Neural-network predictions for known or invented materials.

[ML-DFT (r2SCAN)] Zr3Fe5Ge4Pd7 [P-43m], (110) surface plane: surface energy = 1.59 J/m²
[ML-DFT (r2SCAN)] YPd2Al [P6_3/mmc], (20-23) surface plane: surface energy = 1.45 J/m²